crystal; symmetry; theory; result
LaNiAsO6; P6322, #182; ML-r2SCAN, quasi-harmonic to first order; r2SCAN-calculated average linear thermal expansivity at T = 300 K 4.3 ×10⁻⁶ K⁻¹
Hf9ZnN6F2; P2, #3; ML-r2SCAN, quasi-harmonic to first order; r2SCAN-calculated average linear thermal expansivity at T = 300 K 7.3 ×10⁻⁶ K⁻¹
Sc15Co12B8N16; P4/mmm, #123; ML-r2SCAN, quasi-harmonic to first order; r2SCAN-calculated average linear thermal expansivity at T = 300 K 7.6 ×10⁻⁶ K⁻¹
hexagonal LiCdBO3; -; ML-DFT-r2SCAN; orientation-averaged linear expansion coefficient α(300 K) 8.0 ×10⁻⁶ K⁻¹